This document contains no calculations or measurements, only machine-learned estimates of what each named method would give. Some random noise has been added.

Estimated relaxed work of separation for an interface holding N at 1/4 monolayer coverage between TiAl(101) and CaF2(111) (fluorite structure) (remark: not checked against measurements) (ML-estimated r2SCAN): 0.3 J/m2.
Note on La(001)/anti-CdI2-type Nb2C(01-11) with 9.4e14 atoms/cm² of Zr between film and substrate (remark: not checked against measurements): work of separation (relaxed, with the impurity staying on whichever surface gives the lower energy) with ML-estimated r2SCAN is 1.9 J/m².
ML-estimated r2SCAN+rVV10 | an overlayer of Rh(111) on Si-ended La2SiO5(010) (X1 oxyorthosilicate structure) with 11.3 atoms of B per square nanometre at the buried interface (remark: this method failed a lab check: a work of adhesion's change between two substrates) | relaxed separation work (lower of the values for leaving the impurity on the film or on the substrate) | 1.4 J/m2
The ML-estimated HSE06 functional places the trap binding energy (last interstitial only, all species neutral, positive if trapped) for an extra Pt atom between lattice sites trapped by a cluster of three B substituted next to a vacancy in silicon at about 3.9 eV.
